# ML estimates for real and hypothetical materials (not first-principles results)

[ML-HSE06 + spin-orbit coupling] In0.5Al0.1875Ga0.3125As/In0.625Ga0.375As0.125P0.875 on InP(001) (remark: this method failed a lab check): CBO (In0.625Ga0.375As0.125P0.875 relative to In0.5Al0.1875Ga0.3125As) = 0.17 eV
[ML-HSE06 + spin-orbit coupling] Si1−xGex (x = 0.125)/AlAs heterostructure, coherently strained to (110)-oriented Ge (remark: this method failed a lab check): CBO (AlAs relative to Si0.875Ge0.125) = 0.38 eV
[ML-HSE06 + spin-orbit coupling] In0.1875Ga0.8125As0.6875Sb0.3125/InxGa1−xAs (x = 0.5625) heterostructure, coherently strained to (110)-oriented In0.625Ga0.375As (remark: this method failed a lab check): CBO (In0.5625Ga0.4375As relative to In0.1875Ga0.8125As0.6875Sb0.3125) = -0.21 eV
[ML-HSE06 + spin-orbit coupling] AlxGa1−xP (x = 0.9375)/AlxGa1−xAs (x = 0.4375) heterostructure, coherently strained to (001)-oriented InP (remark: this method failed a lab check): CBO (Al0.4375Ga0.5625As relative to Al0.9375Ga0.0625P) = 0.40 eV
[ML-HSE06 + spin-orbit coupling] InAs0.625P0.375/In0.25Al0.75Sb on InAs(001) (remark: this method failed a lab check): CBO (In0.25Al0.75Sb relative to InAs0.625P0.375) = 1.18 eV
[ML-HSE06 + spin-orbit coupling] GaAs/GaP heterostructure, coherently strained to (110)-oriented GaAs (remark: this method failed a lab check): CBO (GaP relative to GaAs) = 0.12 eV
[ML-HSE06 + spin-orbit coupling] InAs/InxGa1−xP (x = 0.6875) heterostructure, coherently strained to (110)-oriented InAs0.5625P0.4375 (remark: this method failed a lab check): CBO (In0.6875Ga0.3125P relative to InAs) = 0.25 eV
[ML-HSE06 + spin-orbit coupling] In0.5Ga0.5As0.25P0.75/Si1−xGex (x = 0.71875) heterostructure, coherently strained to (110)-oriented Ge (remark: this method failed a lab check): CBO (Si0.28125Ge0.71875 relative to In0.5Ga0.5As0.25P0.75) = -0.13 eV
[ML-HSE06 + spin-orbit coupling] In0.875Al0.0625Ga0.0625As/AlAs1−xSbx (x = 0.5625) heterostructure, coherently strained to (001)-oriented InP (remark: this method failed a lab check): CBO (AlAs0.4375Sb0.5625 relative to In0.875Al0.0625Ga0.0625As) = 0.99 eV
[ML-HSE06 + spin-orbit coupling] InxGa1−xSb (x = 0.6875)/InxAl1−xSb (x = 0.125) heterostructure, coherently strained to (110)-oriented InP0.5625Sb0.4375 (remark: this method failed a lab check): CBO (In0.125Al0.875Sb relative to In0.6875Ga0.3125Sb) = 0.63 eV
[ML-HSE06 + spin-orbit coupling] In0.0625Al0.9375P/In0.5625Ga0.4375As0.125P0.875 on AlAs0.9375P0.0625(001) (remark: this method failed a lab check): CBO (In0.5625Ga0.4375As0.125P0.875 relative to In0.0625Al0.9375P) = 0.25 eV
[ML-HSE06 + spin-orbit coupling] InxGa1−xAs (x = 0.9375)/In0.0625Al0.9375As0.3125Sb0.6875 heterostructure, coherently strained to (110)-oriented In0.5625Ga0.4375As (remark: this method failed a lab check): CBO (In0.0625Al0.9375As0.3125Sb0.6875 relative to In0.9375Ga0.0625As) = 0.90 eV
[ML-HSE06 + spin-orbit coupling] GaAs1−xPx (x = 0.5625)/CdxMg1−xS (x = 0.6875) heterostructure, coherently strained to (001)-oriented InP (remark: this method failed a lab check): CBO (Cd0.6875Mg0.3125S relative to GaAs0.4375P0.5625) = -0.15 eV
[ML-HSE06 + spin-orbit coupling] InAs0.1875P0.8125/InAs on InP0.875Sb0.125(001) (remark: this method failed a lab check): CBO (InAs relative to InAs0.1875P0.8125) = -0.39 eV
[ML-HSE06 + spin-orbit coupling] In0.25Ga0.75As0.8125Sb0.1875/AlP heterostructure, coherently strained to (001)-oriented In0.25Ga0.75As (remark: this method failed a lab check): CBO (AlP relative to In0.25Ga0.75As0.8125Sb0.1875) = -0.04 eV
[ML-HSE06 + spin-orbit coupling] InxGa1−xP (x = 0.875)/InAs1−xPx (x = 0.25) heterostructure, coherently strained to (001)-oriented Si0.5Ge0.5 (remark: this method failed a lab check): CBO (InAs0.75P0.25 relative to In0.875Ga0.125P) = -0.37 eV
[ML-HSE06 + spin-orbit coupling] Al0.5625Ga0.4375As0.6875Sb0.3125/ZnS1−xTex (x = 0.625) heterostructure, coherently strained to (001)-oriented InP (remark: this method failed a lab check): CBO (ZnS0.375Te0.625 relative to Al0.5625Ga0.4375As0.6875Sb0.3125) = -0.06 eV
[ML-HSE06 + spin-orbit coupling] Si0.75Ge0.25/Si0.9375Ge0.0625 on Si0.5Ge0.5(001) (remark: this method failed a lab check): CBO (Si0.9375Ge0.0625 relative to Si0.75Ge0.25) = -0.16 eV
[ML-HSE06 + spin-orbit coupling] InxAl1−xP (x = 0.875)/InN1−xAsx (x = 0.1875) heterostructure, coherently strained to (001)-oriented GaAs (remark: this method failed a lab check): CBO (InN0.8125As0.1875 relative to In0.875Al0.125P) = -0.88 eV
[ML-HSE06 + spin-orbit coupling] InAs1−xPx (x = 0.6875)/Cd0.0625Mg0.9375Se0.9375Te0.0625 heterostructure, coherently strained to (001)-oriented InP (remark: this method failed a lab check): CBO (Cd0.0625Mg0.9375Se0.9375Te0.0625 relative to InAs0.3125P0.6875) = 0.84 eV
[ML-HSE06 + spin-orbit coupling] AlxGa1−xAs (x = 0.0625)/ZnS1−xSex (x = 0.8125) heterostructure, coherently strained to (001)-oriented Si0.125Ge0.875 (remark: this method failed a lab check): CBO (ZnS0.1875Se0.8125 relative to Al0.0625Ga0.9375As) = 0.07 eV
[ML-HSE06 + spin-orbit coupling] In0.1875Al0.625Ga0.1875As0.25Sb0.75/InAs1−xPx (x = 0.3125) heterostructure, coherently strained to (001)-oriented InAs (remark: this method failed a lab check): CBO (InAs0.6875P0.3125 relative to In0.1875Al0.625Ga0.1875As0.25Sb0.75) = -1.11 eV
[ML-HSE06 + spin-orbit coupling] In0.1875Al0.3125Ga0.5As/HgxZn1−xSe (x = 0.375) heterostructure, coherently strained to (001)-oriented GaAs (remark: this method failed a lab check): CBO (Hg0.375Zn0.625Se relative to In0.1875Al0.3125Ga0.5As) = -0.81 eV
[ML-HSE06 + spin-orbit coupling] In0.25Ga0.75As/InAs0.875P0.125 on In0.25Al0.75As(001) (remark: this method failed a lab check): CBO (InAs0.875P0.125 relative to In0.25Ga0.75As) = -0.23 eV